Estimates from a network trained on simulations for possibly hypothetical materials (not calculations)

ML-r2SCAN+rVV10 predicts that RhTe4 (P21/c) has a V/N of 27.3 Å³ per atom.